Estimates, from a fitted model

For each compound: ML-estimated dielectric constant; ML-estimated Debye temperature Θ_D [K]
Mg0.74Ni0.26O [Fm-3m] is 9 810
AsB$_{10}$Cr$_3$O$_{21}$ is 6.6 750
PdK2I4 [P4/mmm] is 5.7 120
Sm6Pt2O13 is 18 370
LiBaVO$_4$ is 11 350
rhombohedral Bi$_2$SeF$_4$ [#166] is 48 210
Sc$_{0.7}$Yb$_{1.3}$Sn$_2$O$_7$ is 19 510
Ba$_2$Ti$_2$ZnO$_7$ is 23 390
Li$_2$Pb(SH)$_6$ is 10 200
NaNiCl3 is 5.8 230
Sr3O4 is 13 380
orthorhombic TbFeS$_3$ [#62] is 22 310
PbLaGaS$_4$ is 29 240
Ba$_2$CaMo$_{0.75}$W$_{0.25}$O$_6$ is 25 400
AsPb$_2$IO$_7$ is 24 220
NaCa$_2$I$_4$Br is 6.5 140
Rb$_2$W$_2$O$_7$ is 22 270
monoclinic Gd$_2$MnCuO$_6$ [#14] is 19 410
YHfVO$_6$ is 15 440
ZnW$_{0.6}$Cr$_{0.4}$O$_4$ is 12 370
Sr$_2$MgTeO$_6$ is 14 510
Ba4ErB3O10 is 12 340
monoclinic MgHfNb$_2$O$_8$ [#13] is 21 480
AgFeMoWO$_8$ is 14 310
Sr2Al4Si5O18 is 6.6 540
ScCuSbIr$_2$S$_7$ is 16 300
Ba5Nb2P2O15 is 14 340
LiBr$_{0.85}$Cl$_{0.15}$ is 13 270
Zr0.9Nb0.1Cl3.1 is 7.0 190
CaCo$_{0.92}$Al$_{0.16}$Se$_{0.192}$Si$_{1.728}$O$_6$ is 9 570
monoclinic Lu$_2$FeCoO$_6$ [#14] is 20 420
Ca3BPO3 is 11 500